Estimated by a model fitted to DFT

1. film of Sn(101) on Ru2B3(10-12): ML-r2SCAN+rVV10 W_sep 2.62 J/m^2
2. film of SmRh(100) on Ag(111): ML-r2SCAN+rVV10 W_sep 2.75 J/m^2
3. film of TaB2(0001) on Ba2PbO4(112): ML-r2SCAN+rVV10 (remark: this method failed a lab check: work of separation) W_sep 3.32 J/m^2
4. P-3m1 Ta2C(0001) on R-3m RbSmO2(10-11): ML-r2SCAN+rVV10 (remark: this method failed a lab check: work of separation) W_sep 1.14 J/m^2